In5Ga2Sn4 (space group C2/m, No. 12)
functional: ML-r²SCAN
imaginary part of the interband dielectric function at 1.5 eV: 43.4

IrPd2 (space group Cmmm)
functional: ML-r²SCAN
total DOS at the Fermi energy: 1.34 per eV per atom

Ba2ZnSnS5 (space group Cmc21, No. 36)
functional: ML-r2SCAN+SOC
r2SCAN+SOC band gap: 0.78 eV

Sc4Co3CrO12 (space group P-1, No. 2)
functional: ML-r2SCAN+U shifted to the HSE06 gap
optical absorption edge at 10 μm⁻¹ (direct transitions only): 3.80 eV

Ba2NbMoN5 (space group Cmc21)
functional: ML-r²SCAN
r²SCAN energy gap without spin-orbit interaction: 1.91 eV

MgTa2O6 (magnesium ditantalate) (space group Imm2, No. 44), T/K = 300
functional: ML-r²SCAN
thermal-conductivity-weighted median phonon group velocity: 3.07 km/s

Pr5Hg3 (space group P21/m)
functional: ML-r²SCAN
daylight transmission at 10 nm thickness: 26.6 %

Y17MnZr6O36 (space group P1, No. 1)
functional: ML-r2SCAN+SOC
conduction-band spin splitting: 0.1 meV

TlErP2Se6 (space group P21, No. 4)
functional: ML-r2SCAN+rVV10 shifted to the HSE06 gap
589 nm birefringence: 0.170

CaPtAu2 (space group Cmcm, No. 63)
functional: ML-r²SCAN
stiffness matrix element C66: 29.9 GPa

Mg2SiSn2PRu4 (space group R-3, No. 148)
functional: ML-r²SCAN
stiffness matrix element C44: 60.4 GPa

Nb5Te4 (110) (I4/m)/Ar (100) (Fm-3m)
functional: ML-r2SCAN+rVV10
shortest interatomic distance across the interface: 3.60 Å

Sn2GeOsS4 (space group P1, No. 1), (1-11) slab
functional: ML-r²SCAN
predicted surface band gap: 0.38 eV

SnZn2 (space group Fd-3m, No. 227)
functional: ML-r²SCAN
imaginary part of the interband dielectric function at 5 eV: 2.28

CsNpV2O8 (space group C2/m), at 300 K
functional: ML-r2SCAN+U
heat-carrier mean free path (median): 2.61 nm

NbIrMnZn (space group F-43m, No. 216)
functional: ML-r²SCAN
hydrostatic bulk modulus: 178 GPa